# A fitted model's guesses (not first-principles results)

ML-r2SCAN+rVV10 run on tetragonal AgMg₂ScTe₄ in I4̄2m finished: conduction-band effective mass = 1.26 m_0
ML-r²SCAN run on monoclinic SrAg₂RuF₈ in P2/m finished: conduction-band effective mass = 27.7 m_0
ML-r²SCAN run on monoclinic Na₂UTiO₆ in P2₁/c finished: conduction-band effective mass = 15.0 m_0
ML-r2SCAN+rVV10 run on monoclinic Rb₁₆Sb₄TeS in P2₁/c finished: conduction-band effective mass = 0.205 m_0
ML-r2SCAN+rVV10 run on triclinic C₂₂Li₂₈TiN₄O₆ in P1̄ finished: conduction-band effective mass = 2.9 m_0
ML-r²SCAN run on orthorhombic Sc₃BH₄O₈ in Pmna finished: conduction-band effective mass = 3.5 m_0
ML-r²SCAN run on Ac2O2Te in P-1 finished: conduction-band effective mass = 0.61 m_0
ML-r²SCAN run on monoclinic BaSnSb₂S₆ in P2₁/m finished: conduction-band effective mass = 0.51 m_0
ML-r2SCAN+rVV10 run on triclinic C₁₄H₂₈As₂O₈ in P1̄ finished: conduction-band effective mass = 4.4 m_0
ML-r2SCAN, without spin-orbit coupling, over all directions run on triclinic Ca₂TiNb₇Tl₂₁Se₃₂ in P1̄ finished: conduction-band effective mass = 4.3 m_0
ML-r²SCAN run on SrSeF6 in Fmmm finished: conduction-band effective mass = 2.22 m_0
ML-r²SCAN run on monoclinic Fr₄Zr₂GaSb₅Pt₄ in Pm finished: conduction-band effective mass = 0.81 m_0
ML-r2SCAN+rVV10 run on Cs6RaCl8 in Fm-3m finished: conduction-band effective mass = 0.45 m_0
ML-r2SCAN+U run on monoclinic MgV₄ZnFe₄O₁₈ in C2 finished: conduction-band effective mass = 15.6 m_0
ML-r2SCAN+U run on monoclinic TaF₃ in P2₁/c finished: conduction-band effective mass = 4.8 m_0
ML-HSE06 with spin-orbit coupling where it matters, over all directions run on MgZnGeO4 in Imma finished: conduction-band effective mass = 0.31 m_0
ML-r²SCAN run on orthorhombic CaYCuS₃ in Cmcm finished: conduction-band effective mass = 0.73 m_0
ML-r²SCAN run on tetragonal YGe₂NbO₈ in I4̄m2 finished: conduction-band effective mass = 2.68 m_0
ML-r²SCAN run on Li2BaNb2O7 in I4/mmm finished: conduction-band effective mass = 0.50 m_0
ML-r2SCAN+rVV10 run on C13H19BO in Cc finished: conduction-band effective mass = 5.7 m_0
ML-r²SCAN run on orthorhombic KV₃O₈ in Ibam finished: conduction-band effective mass = 2.67 m_0
ML-r2SCAN+U run on Sc2Ni2O7 in Fd-3m finished: conduction-band effective mass = 0.90 m_0
ML-r2SCAN+rVV10, without spin-orbit coupling, over all directions run on rhombohedral Cs₂YScS₄ in R3̄m finished: conduction-band effective mass = 0.61 m_0
ML-r2SCAN+rVV10 run on monoclinic RbSiSb₅RuSe₁₂ in P2₁/m finished: conduction-band effective mass = 0.65 m_0
ML-r²SCAN run on rhombohedral CsAsF₆ in R3̄ finished: conduction-band effective mass = 0.87 m_0
ML-r²SCAN run on monoclinic Cs₃Zn₂SbO₆ in C2/m finished: conduction-band effective mass = 0.35 m_0
ML-r2SCAN+rVV10 run on rhombohedral CsK₂Au₃Bi₂ in R3̄m finished: conduction-band effective mass = 0.220 m_0
ML-r2SCAN+U run on Li2NiO2 in R-3m finished: conduction-band effective mass = 4.9 m_0
ML-r²SCAN run on monoclinic Li₂MgPdS₄ in P2/m finished: conduction-band effective mass = 0.50 m_0
ML-r2SCAN+rVV10 run on Cs2TaSeCl5 in I4mm finished: conduction-band effective mass = 1.88 m_0
ML-r2SCAN+rVV10 run on trigonal RbNaNpBr₆ in P3̄1c finished: conduction-band effective mass = 40 m_0
ML-r2SCAN+rVV10 run on Cs4K7Rb3Zn2Bi6 in P-1 finished: conduction-band effective mass = 0.178 m_0